Estimated by a model fitted to DFT

[ML-estimated r²SCAN+rVV10] P6₃/mmc Hf(10-10)/Cmcm ZrGe₂(021): work per unit area to separate the interface into two free surfaces = 3.3 J m⁻²
[ML-estimated r²SCAN+rVV10] Pnma SrCO₃(001)/Fddd Ag₂SO₄(001): work per unit area to separate the interface into two free surfaces = 0.8 J m⁻²
[ML-estimated r²SCAN+rVV10] TiB(210)/TiAl(101) interface (remark: this method has passed no lab check, and failed one on pairs that react): reversible work per unit area to separate the interface into two free surfaces = 4 J m⁻²
[ML-estimated r²SCAN+rVV10] P6₃/mmc PtSn(10-11)/Fm-3m Li₃Sb(111) (remark: this method failed a lab check: work of separation): work per unit area to separate the interface into two free surfaces = 1.7 J m⁻²